* Nd4 Ni3 S10 (space group Fmm2): ML-r2SCAN ε_elec from r2SCAN 11.2
* mercury sulfide (space group P6_3mc): ML-r2SCAN optical permittivity ε_opt 10.4
* Mg2CdHgGe4P8 (space group Cmcm): ML-r2SCANh optical permittivity ε_opt 9.6
* CaB2Te4 (space group P-1): ML-HSE06 optical permittivity ε_opt 7.65
* Ag3 Cd8 Ga15 Se34 Zn2 (space group P4mm): ML-r2SCAN ε_elec from r2SCAN 6.66
* Ca1 Ge1 O6 Pt1 (space group P4_2nm): ML-r2SCAN and HSE06 optical permittivity ε_opt 10.7
* Al1 B1 Cu2 S4 (space group Imm2): ML-r2SCANh optical permittivity ε_opt 6.19
* CsY3Ti2O9 (space group P21/c): ML-HSE06 optical permittivity ε_opt 3.77